Output of a DFT surrogate for possibly hypothetical materials (not first-principles results)

[ML-DFT-r2SCAN] RhCu6O8 (#2): formation energy per atom = -0.72 eV/atom
[ML-DFT-HSE06] Al4Si3O12 (2 0 -1) (#12), from the bulk band edges: ionisation energy = 9.73 eV
[ML-DFT-r2SCAN] Cr3W/amorphous hafnium oxide interface, with 2 interfacial O atoms per nm² (remark: a learned potential made the glass): unrelaxed Wad = 3.10 J/m²
[ML-DFT-r2SCAN] PbIrAgO5 (#99): bulk modulus = 87 GPa
[ML-r2SCAN+rVV10] non-crystalline silicon-nitrogen-oxygen-hydrogen (33 at.% Si, 27 at.% N, 10 at.% O and 30 at.% H, 2.627 g/cc) (remark: a learned potential made the glass): per-atom formation energy = -0.90 eV/atom
[ML-DFT-r2SCAN] Ag2SbS3 (#71): formation energy per atom = -0.16 eV/atom
[ML-r2SCAN+rVV10] GaAlP2 (P-4m2) (remark: without LO-TO splitting): highest Γ-point phonon frequency = 446 cm-1
[ML-r2SCAN+rVV10] Pmmn Ag3Sn(001) on Fd-3m Ge(111), fit 3 (remark: this method failed a lab check): work of separation per unit area = 1.56 J/m²
[ML-r2SCAN+rVV10] RbFrBr2 (#166): predicted band gap = 4.58 eV
[ML-r2SCAN+rVV10] Pm-3m ScPt3 (111) covered by I-42m copper cadmium germanium selenide (001) (remark: this method failed a lab check): work of separation per unit area = 1.73 J/m²
[ML-DFT-r2SCAN] RuIr4Sn4Fe3Mg4 (#139): unscreened plasma frequency = 2.69 eV
[ML-DFT-HSE06] palladium sulfide (PdS) (#84), N_S (remark: further charges may be stable): (−/0) level relative to the valence band maximum = 0.67 eV
[ML-r2SCAN+D3] amorphous Ge47Si21Se32 (remark: a learned potential made the glass): predicted Eg (without band tails) = 1.39 eV
[ML-r2SCAN+rVV10] CrTi2S6 (C2/m), (001) surface: γ_surf = 0.18 J/m²
[ML-DFT-r2SCAN] W3Bi4Se12 (#220), interchange of one Bi atom and one W atom, charge: 0: formation energy of a pair of neighbouring anti-site defects = 2.35 eV
[ML-r2SCAN with hybrid band edges] amorphous Y0.6Mg0.4O1.6 on GaN (remark: a learned potential made the glass; this method failed a lab check): conduction band offset ΔEc (positive if lower in GaN) = 1.46 eV
[ML-DFT-r2SCAN] Pd9Co3Nd2P7 (#174): shear modulus G = 58 GPa
[ML-DFT-r2SCAN] K16Sb3AsSe2 (Immm), neutral Se vacancy, Se-rich: formation energy = 4.33 eV
[ML-r2SCAN+rVV10] Sc3LuRb2Se2S5 (#164): electron effective mass = 0.68 mₑ
[ML-DFT-PBEsol] Ni3Sc2Mg21Li3 (#63): shear modulus G = 23.1 GPa
[ML-r2SCAN+rVV10] W4RuBa12O21 (#14): predicted band gap = 0.10 eV
[ML-r2SCAN with HSE06's shift] non-crystalline P19.2Si6.5Nb3.8O70.5 (remark: a learned potential made the glass; this method failed a lab check): predicted band gap energy by the Tauc method = 4.50 eV
[ML-DFT-r2SCAN] PtScTaO6 (P42nm): total (electronic + ionic) dielectric constant = 18.8
[ML-r2SCAN with HSE06 band edges] 3C-SiC (110) contacted by Pd3Sn (remark: this method failed a lab check): electron barrier height = 0.65 eV
[ML-DFT-r2SCAN] AlVO4 (I41/amd): αV/3 at 300 K = 5.2 ×10⁻⁶ K⁻¹
[ML-DFT-r2SCAN] TmO_x-inserted amorphous SiO2/HfO2 (remark: a learned potential made the glass; this method failed a lab check; the HfO2 is largely crystalline): ΔVT = -0.244 V
[ML-DFT-r2SCAN] Ba3LaIrO6 (R-3c): optical dielectric constant = 4.85
[ML-r2SCAN with hybrid band edges] amorphous Si0.7Sc0.3O1.85 on top of indium arsenide (remark: a learned potential made the glass; this method failed a lab check): conduction band offset ΔEc (positive if lower in InAs) = 4.63 eV
[ML-r2SCAN+rVV10] Lu2Mg2O5 (#166): formation energy per atom = -3.36 eV/atom
[ML-r2SCAN+U] Cu2FeAlBeO6 (#148): effective hole mass = 6.2 mₑ
[ML-r2SCAN with HSE06 band edges] 6H-SiC (000-1) contacted by WRh3 (remark: this method failed a lab check): electron barrier height = 1.02 eV
[ML-DFT-HSE06] zinc thioaluminate (ZnAl2S4) (#155), (01-12) surface plane, from the bulk band edges: ionisation energy = 7.08 eV